Estimates, from a fitted model

# ML-estimated bulk modulus [GPa]; ML-estimated heat conductivity [W m⁻¹ K⁻¹]; ML-estimated heat of formation [eV per atom]; ML-estimated volume per atom [Å³]; ML-estimated thermal expansion coefficient [10⁻⁶/K]
AlAu2 | 140, 37.1, -0.34, 16.11, 17.8
GeAu2C4N4 | 13, 2.53, 0.42, 18.97, 20.8
Ca3TeRh2O9 | 160, 2.88, -2.13, 11.65, 10.4
CsBi2O6 | 65, 2.55, -1.10, 18.09, 12.0
RbZnCl3 | 16, 0.72, -1.84, 28.2, 31.0
La0.95Eu0.05H1.9 | 60, 19.9, -0.70, 15.27, 13.3
ScZr2 | 76, 15.9, -0.09, 23.7, 8.1
P3N | 43, 23.4, -0.03, 16.31, 7.8
NaMn0.4Sn1.6O4 | 120, 3.61, -2.00, 12.68, 12.1
Hf2Co6Se13 | 73, 1.62, -0.69, 18.48, 12.2
CaEuO2 | 100, 3.77, -3.25, 15.49, 13.9
YAl(BSe3)2 | 41, 1.62, -0.90, 22.4, 11.9
PdMgO2 | 150, 25.0, -1.82, 10.78, 8.8
MgZr2O5 | 160, 6.1, -3.62, 12.48, 7.8
RbBaF3 | 38, 1.89, -3.64, 22.0, 22.9
Mn2Ir (P6_3/mmc) | 170, 22.2, -0.26, 13.41, 11.5
Hf4MnBi2 | 100, 3.51, -0.39, 22.1, 10.4
aurous oxide (Au2O) | 79, 3.76, -0.01, 17.88, 2.4
Nb0.63Ta0.37BO4 | 270, 12.7, -2.90, 8.93, 4.1
Na4H5O | 21, 3.36, -0.60, 12.60, 39.0
Pd0.98Ir0.02 | 190, 63, 0.00, 14.86, 12.0
Cu3SnH10 | 28, 6.6, 0.17, 9.69, 21.5
Fe4Nb1.94Ir0.06O9 (P-3c1) | 150, 2.74, -2.11, 11.09, 8.6
EuSeF0.95Cl0.05 | 73, 1.88, -2.94, 19.85, 15.0
BaCo(CO3)2 | 68, 2.50, -2.02, 12.25, 16.0
LiAg3(MnO3)2 | 110, 1.77, -1.31, 11.58, 11.7
Si3Sb4 | 42, 5.9, 0.06, 27.7, 8.7
MnP0.96Zr0.04Se3 | 33, 6.1, -0.52, 23.8, 12.4
Mn3Al2(GeO4)3 garnet | 170, 3.96, -2.43, 10.39, 6.3
Al17Ce2 (R-3m) | 80, 27.2, -0.26, 18.78, 15.6
DyNiGa2 | 100, 20.6, -0.68, 17.22, 13.9
TmHfTlGeTe5 | 34, 0.59, -0.80, 30.8, 14.4